These calculated values have been blurred a little, so none is exact

compound  symmetry  case  theory  remark  result
quartz (SiO2)  P3221  zirconium-vacancy pair (Zr(Si)–v(O))  approximate HSE06 hybrid DFT  Zr_Si–v_O(+2) may not be converged  transition level above valence band (+2/0) 3.32 eV
o-HfO2  Pca21  silicon-vacancy pair (Si(Hf)–v(O))  approximate HSE06 hybrid DFT  -  transition level above valence band (-3/-4) 5.13 eV
diamond cubic Si  Fd-3m  platinum substitutional  approximate HSE06 hybrid DFT  -  transition level above valence band (+1/0) 0.62 eV
monoclinic Ga2O3  -  carbon-vacancy pair (C(O)–v(O))  approximate HSE06 hybrid DFT  the host may rearrange around C_O–v_O(+4)  transition level above valence band (+4/+2) 1.8 eV